# Properties predicted by machine learning for known or invented materials (not calculations)

[ML-r²SCAN] PbMgSnSe₃ (Pnma), (001) surface: valence band maximum below the vacuum level = 4.65 eV
[ML-r²SCAN] Ca2MgO3 (Immm), (001) surface: valence band maximum below the vacuum level = 4.30 eV
[ML-r²SCAN+rVV10] BiCuO₂ (Pnma), (001) surface: valence band maximum below the vacuum level = 4.66 eV
[ML-r²SCAN] BaCdGa₂O₅ (C2/c), (201̄) surface: valence band maximum below the vacuum level = 5.26 eV
[ML-r²SCAN] Ge3SnO8 (Immm), (001) surface: valence band maximum below the vacuum level = 7.94 eV
[ML-r²SCAN+rVV10] BaCu2SnS4 (Ama2), (120) surface: valence band maximum below the vacuum level = 4.51 eV
[ML-r²SCAN] Si₃Te₂O₁₂ (R3̄), (0001) surface: valence band maximum below the vacuum level = 7.64 eV
[ML-r²SCAN+rVV10] K₄HfS₄ (P4₂/nmc), (210) surface: valence band maximum below the vacuum level = 4.11 eV